| crystal | symmetry | case | theory | result |
|---|---|---|---|---|
| tetragonal CaCu6Sn2 | P4/mmm | (001)-oriented surface | ML-RPBE | energy of hydrogen adsorption with the revised Perdew–Burke–Ernzerhof (RPBE) functional 0.3 eV |
| monoclinic CuSi4CrS6 | P2_1 | (101)-oriented surface | an ML model of the study of adsorption in HSE06+D4 (starting from r2SCAN's structures) | E_ads of CO (HSE06+D4) -1.1 eV |
| tetragonal Hf2GeAs | P4/mmm | (107)-oriented surface | ML-RPBE | energy of sulfur adsorption with the revised Perdew–Burke–Ernzerhof (RPBE) functional -1.4 eV |
| Mn13Ga2Si4 | Cmmm | (010) surface | ML-RPBE | energy of hydrogen adsorption with the revised Perdew–Burke–Ernzerhof (RPBE) functional -0.4 eV |
| orthorhombic PrZrN2 | Pmmn | (101)-oriented surface | ML-r2SCAN | *CO adsorption energy ΔE from r2SCAN -2.0 eV |
| orthorhombic La2PdSiO6 | Pmma | (111)-oriented surface | ML-RPBE | energy of chlorine adsorption with the revised Perdew–Burke–Ernzerhof (RPBE) functional -0.6 eV |
| FePt3Zn | P41212 | (101) surface | an ML model of the study of adsorption in HSE06+D4 (starting from r2SCAN+rVV10's structures) | O adsorption energy (HSE06+D4) 0.6 eV |
| tetragonal Ti2Be3Si2Os3Se2 | P-4m2 | (001)-oriented surface | an ML model of the study of adsorption in HSE06+D4 (starting from r2SCAN's structures) | N adsorption energy (HSE06+D4) 1.1 eV |
| tetragonal Nb3CoRh4 | P-4m2 | (001)-oriented surface | ML-BEEF-vdW, on RPBE's structures | adsorption energy ΔE_N calculated with the BEEF-vdW functional -1.3 eV |
| Zr5Zn3 | I4/mcm | (101) surface | ML-r2SCAN | r²SCAN adsorption energy of F -3.0 eV |
| tetragonal LiTiNbCrN3 | P4/mmm | (110)-oriented surface | an ML model of the study of adsorption in HSE06+D4 (starting from r2SCAN's structures) | E_ads of OH (HSE06+D4) -1.4 eV |
| tetragonal TbYBi | I4/mmm | (001)-oriented surface | ML-r2SCAN | r²SCAN adsorption energy of O -1.9 eV |
| hexagonal CaRhPd6 | P6_3/mmc | (10-12)-oriented surface | an ML model of the study of adsorption in HSE06 (starting from r2SCAN's structures) | fluorine adsorption energy calculated with the HSE06 hybrid functional -0.6 eV |
| orthorhombic InGaN2 | Pmc2_1 | (010)-oriented surface | ML-r2SCAN | *H2O adsorption energy ΔE from r2SCAN -1.1 eV |
| orthorhombic CoSn2O5 | Cmcm | (023)-oriented surface | ML-RPBE | energy of hydrogen adsorption with the revised Perdew–Burke–Ernzerhof (RPBE) functional -0.5 eV |
| monoclinic AlSi3N5 | P2_1/m | (10-3)-oriented surface | an ML model of the study of adsorption in HSE06+D4 (starting from r2SCAN's structures) | S adsorption energy (HSE06+D4) -0.7 eV |